These calculated values have been blurred a little, so none is exact.

If approximate HSE06 hybrid DFT is used for diffusion of interstitial F in Be1 O1 (P6_3mc, hexagonal, wurtzite, 1- charge state), the resulting Em in the (0 0 1) plane is 0.4 eV.
Checked the approximate r2SCAN meta-GGA metastable E(1+/0) - E_VBM for a H–As defect pair (H_i–As_Ga) in cubic GaAs and got about 0.28 eV.
The valence band offset Ev(In0.75Ga0.25As0.4375P0.1875Sb0.375) − Ev(InAs) for the In0.75Ga0.25As0.4375P0.1875Sb0.375/InAs interface, strained to GaSb (001), according to approximate HSE06 + spin-orbit coupling, is about 0.2 eV.
The segregation energy per point defect for the Cu Σ5(210) grain boundary with substitutional S at the tight site in a 2-fold supercell, according to approximate r2SCAN (VASP, on a learned potential's structure, cutoff ev: 450, mesh ang: 32), is about -1.05 eV.
With exchange and correlation described by approximate r2SCAN+rVV10, the unrelaxed W_sep for a Pd(100) contact to 1L PtS2 is 2.20 J m-2.
Turning to a ScVO4(101)/AlGaAs2(112) [zincblende (110)] stack, the approximate r2SCAN+rVV10 with HSE06 band edges valence band offset Ev(ScVO4) − Ev(AlGaAs2) amounts to about -3.20 eV.
Evaluating the segregation energy per point defect for a 2-fold supercell of the ruthenium (10-12) grain boundary co-doped with carbon (interstitial site 3) and boron (loose substitutional site) with approximate r2SCAN (Ansatz, on a learned potential's structure, mesh ang: 32) gives about -0.2 eV.
In this work, the ΔE_seg (In0.5Al0.5As bulk → interface) for B_Al, B_Ga or B_In at the In0.5Al0.5As/In0.5Ga0.5As(001) interface (incorporated dose: 1.44x10^14 at/cm2) at the approximate r2SCAN meta-GGA level is -0.10 eV.
When O_As or O_P at the In0.5Ga0.5As/InP(001) interface (incorporated dose: 0.72x10^14 at/cm2) is treated with approximate r2SCAN meta-GGA, the ΔE_seg (In0.5Ga0.5As bulk → interface) is -0.20 eV.
According to approximate HSE06 hybrid DFT, the metastable E_CBM - E(1+/0) for a H–Cl defect pair (H_i–Cl_S) in zinc-blende ZnS (F-43m, cubic) equals 2.54 eV.
Q: What is the approximate r2SCAN meta-GGA E(impurity at interface) − E(impurity in bulk Ge) for GaAs on Ge(001) with Sn incorporated on Ge sites at the interface (incorporated dose: 0.78x10^14 at/cm2)? A: -0.2 eV.
In the approximate HSE06 hybrid DFT description of a vacancy–Sc defect pair (V_O–Sc_Zr) in monoclinic ZrO2 (P2_1/c, monoclinic), the binding energy of the complex (energy cost of separating the pair) for neutral defects is about 4.03 eV.
The entry for a vacancy–Al defect pair (V_O–Al_Ti) in rutile (TiO2) (remark: sensitive to the host's soft mode) records the approximate HSE06 hybrid DFT binding energy of the complex (energy cost of separating the pair) for Fermi level at the host's own trapped hole's level as about 0.1 eV.
